The following values are all machine-learning estimates of the named functional's results, rather than calculations or measurements. Some random noise has been added.

Based on surrogate r2SCAN+rVV10, the relaxed separation energy per unit area for W5Si3(101) (W5Si3 structure) coated with Cu(001), with N at 11.6 atoms per nm² at the boundary (remark: this method has passed no lab check, and failed one on pairs that react) is estimated at 2.1 J/m².
For Al substituting for Ge in the interfacial region of YGe (CrB type)/Ge(001) (remark: an idealized interface), the interface segregation energy (referenced to the dopant inside the semiconductor, negative if the best interface site attracts it) expected from surrogate r2SCAN is -0.9 eV.
The surrogate r2SCAN value of the segregation energy (minimum dopant energy over interface sites minus its energy within the semiconductor) for a substitutional Se atom placed at the Mo-on-Si(110) interface (remark: an idealized interface) is -1.96 eV.
Within the surrogate r2SCAN approximation, the relaxed adhesion energy (work per area to split the interface, minimized over which surface keeps the impurity) for Nb(110) in contact with TiAl-ended Ti3AlC(111) (antiperovskite structure) across an interface containing B at an areal density of 8.3 nm^-2 (remark: not checked against measurements) takes the value about 4.5 J/m².
In surrogate HSE06, the defect binding energy (pair and separate parts all uncharged, positive means bound) associated with the V_In defect in InGaAs2 (P-4m2) after capturing B at an interstitial site is 3.81 eV.
Next is SnO2(110) (rutile structure) covered first with Cl at an areal density of 7.8 nm^-2 and then with Pd(111) (remark: this method failed a lab check: a work of adhesion's change between two substrates), where surrogate r2SCAN+rVV10 puts the work of separation (relaxed, with the impurity staying on whichever surface gives the lower energy) at about 0.5 J/m².
At the surrogate r2SCAN level, the interfacial segregation energy for the Fe interstitial at the Ge(001) face beneath a layer of WSi2 (remark: an idealized interface) is about -3.53 eV.
